{"compound": "CaSe", "space_group": "P43", "method": "ML-r2SCAN+rVV10", "remark": "without LO-TO splitting", "maximum zone-center phonon frequency (no LO-TO splitting) [cm⁻¹]": 204}
{"compound": "C1 Ge1 O7 Y2", "space_group": "P-1", "method": "ML-r²SCAN", "remark": "without LO-TO splitting", "maximum zone-center phonon frequency (no LO-TO splitting) [cm⁻¹]": 1446}
{"compound": "SrIn2GeO6", "space_group": "R3", "method": "ML-r²SCAN", "remark": "without LO-TO splitting", "maximum zone-center phonon frequency (no LO-TO splitting) [cm⁻¹]": 655}
{"compound": "C12H17NO4", "space_group": "C2/c", "method": "ML-HSE", "remark": "without LO-TO splitting", "maximum zone-center phonon frequency (no LO-TO splitting) [cm⁻¹]": 3231}
{"compound": "In2O (diindium monoxide)", "space_group": "P6_222", "method": "ML-r²SCAN", "remark": "without LO-TO splitting", "maximum zone-center phonon frequency (no LO-TO splitting) [cm⁻¹]": 394}
{"compound": "Ag3 P1 Se4", "space_group": "P2_12_12", "method": "ML-r2SCAN+rVV10", "remark": "without LO-TO splitting", "maximum zone-center phonon frequency (no LO-TO splitting) [cm⁻¹]": 422}
{"compound": "As1 B1 O3", "space_group": "P-3", "method": "ML-r2SCAN+rVV10", "remark": "without LO-TO splitting", "maximum zone-center phonon frequency (no LO-TO splitting) [cm⁻¹]": 1292}
{"compound": "CH3CoAg3O7P2", "space_group": "P21/m", "method": "ML-r2SCAN+rVV10", "remark": "without LO-TO splitting", "maximum zone-center phonon frequency (no LO-TO splitting) [cm⁻¹]": 3339}